Estimated by a model fitted to DFT

At the ML-HSE06 level, the nearest-neighbour pair of substitutional B on the Ga site and substitutional Nb on the Ga site in wurtzite GaN (P63mc) (remark: shallow levels aren't counted) shows a +1/0 charge-state transition energy above the VBM of 2.65 eV. According to ML-HSE06, the Fe_Hf substitutional defect with Mg at a site normally held by Hf as its nearest neighbour in polar orthorhombic HfO2 (remark: shallow levels aren't counted) has a -2/-3 level, VBM-referenced of 1.79 eV. At the estimated HSE06 level, the C_O-Fe_i pair in α-Al2O3 (R-3c) (remark: shallow levels aren't counted) shows a transition level for 0/-1 relative to the VBM of 5.7 eV. According to surrogate HSE06, Ba occupying one Hf site as a nearest neighbour of Mn at a site normally held by Zr in Hf0.5Zr0.5O2 in hafnia's polar orthorhombic form, with Hf and Zr in alternate (001) planes (remark: shallow levels aren't counted) has a transition level above valence band (-4/-5) of 4.9 eV. According to surrogate HSE06, the 1NN complex of one Mn atom in place of a host Mg atom with one Be atom in an interstitial position in rock-salt MgO (remark: shallow levels aren't counted) has a +1/0 ionization level above the VBM of 5.66 eV. At the ML-HSE06 level, the Si_Cu-V_O complex in cuprite Cu2O (remark: shallow levels aren't counted) shows a +1/0 level relative to the VBM of 1.34 eV. According to surrogate HSE06, the first-neighbour pair formed by Al occupying one Sn site and substitutional Si on the Sn site in rutile SnO2 (remark: shallow levels aren't counted) has a (0/-1) level measured from the valence band maximum of 1.2 eV. According to ML-estimated HSE06, the Se_P-Ga_i complex in zinc-blende GaP (F-43m) (remark: shallow levels aren't counted) has a +2/0 thermodynamic level (from VBM) of 1.56 eV. According to ML-predicted HSE06, F on the As site next to Te in place of one As atom in zinc-blende GaAs (F-43m) (remark: shallow levels aren't counted) has a ε(+1/-1) − E_V of 1.03 eV. At the ML-HSE06 level, Sn on Ga's site next to W on Ga's site in β-Ga2O3 (remark: shallow levels aren't counted) shows an energy of the +2/+1 transition above the valence band top of 3.23 eV. At the ML-predicted HSE06 level, Se on O's site next to Y on Si's site in quartz (SiO2) (P3221) (remark: shallow levels aren't counted) shows a location of ε(+3/+2) above the valence band edge of 0.88 eV. At the ML-predicted HSE06 level, the 1NN complex of the Sn-on-Si substitution with Ag occupying one Si site in silicon (remark: shallow levels aren't counted) shows a ε(0/-1) − E_V of 0.77 eV. At the ML-estimated HSE06 level, the C_Si substitutional defect with the Te_N substitutional defect as its nearest neighbour in beta-Si3N4 (P63/m) (remark: shallow levels aren't counted) shows a transition level above valence band (+3/+2) of 0.26 eV. At the estimated HSE06 level, a fluorine interstitial paired with interstitial oxygen in monoclinic ZrO2 (P21/c) (remark: shallow levels aren't counted) shows a -1/-3 level relative to the VBM of 2.6 eV. According to ML-predicted HSE06, a nearest-neighbor pair of a V_Zn vacancy and Cd in place of one Zn atom in zinc-blende ZnSe (F-43m) (remark: shallow levels aren't counted) has a +1/0 thermodynamic level (from VBM) of 0.05 eV. At the ML-HSE06 level, an interstitial Cr atom and an extra Be atom between lattice sites on neighbouring sites in bixbyite In2O3 (remark: shallow levels aren't counted) shows an energy of the +3/+2 transition above the valence band top of 1.6 eV. According to ML-predicted HSE06, Br on Te's site next to In on Cd's site in zinc-blende CdTe (remark: shallow levels aren't counted) has a transition level above valence band (+2/0) of 1.34 eV. At the estimated HSE06 level, an As_Al substitution next to germanium on the aluminum site in wurtzite AlN (remark: shallow levels aren't counted) shows a thermodynamic -1/-3 level above the valence band of 5.32 eV. At the ML-predicted HSE06 level, Al on Ti's site next to interstitial Na in anatase TiO2 (I41/amd) (remark: shallow levels aren't counted) shows a transition level above valence band (+1/0) of 0.68 eV. At the estimated HSE06 level, interstitial beryllium beside hafnium substituting for beryllium in wurtzite BeO (remark: shallow levels aren't counted) shows a transition level above valence band (+2/+1) of 6.11 eV. At the surrogate HSE06 level, a single H interstitial paired with the Pt_C substitutional defect at nearest-neighbour distance in 4H-SiC (remark: shallow levels aren't counted) shows a +1/0 level relative to the VBM of 1.54 eV. At the ML-predicted HSE06 level, the Ag_Ge substitutional defect and interstitial C side by side in rutile GeO2 (remark: shallow levels aren't counted) shows a -1/-2 level relative to the VBM of 3.58 eV. According to surrogate HSE06, a F atom occupying a N site paired with a N atom at an interstitial site in BN (F-43m) (remark: shallow levels aren't counted) has a position of the +1/0 level above the VBM of 4.28 eV. At the ML-HSE06 level, a complex of C at a Sn site and substitutional Ta on the Sn sublattice in α-SnO (remark: shallow levels aren't counted) shows a transition level above valence band (+3/+1) of 0.04 eV. According to estimated HSE06, Mg replacing a Zn atom next to an O interstitial in InGaZnO4 (P2/m) (an ordered alloy) (remark: shallow levels aren't counted) has a 0/-2 ionization level above the VBM of 2.69 eV. According to ML-predicted HSE06, B on Si's site next to I on O's site in HfSiO4 (I41/amd) (remark: shallow levels aren't counted) has a position of the 0/-2 level above the VBM of 6.41 eV. According to ML-estimated HSE06, the nearest-neighbour pair of the Sr-on-Zn substitution and a single As atom replacing O in wurtzite ZnO (P63mc) (remark: shallow levels aren't counted) has a thermodynamic +1/0 level above the valence band of 1.12 eV. According to ML-estimated HSE06, a nearest-neighbor pair of substitutional beryllium on the carbon sublattice and beryllium on the carbon site in diamond (remark: shallow levels aren't counted) has a transition level above valence band (0/-1) of 1.9 eV. According to ML-predicted HSE06, W substituting for Ga next to a Sb vacancy in zinc-blende GaSb (remark: shallow levels aren't counted) has a thermodynamic +2/0 level above the valence band of 0.02 eV. At the ML-estimated HSE06 level, the 1NN complex of a single C interstitial with a single O vacancy in hexagonal La2O3 (P-3m1) (remark: shallow levels aren't counted) shows a transition level above valence band (+4/+2) of 2.59 eV.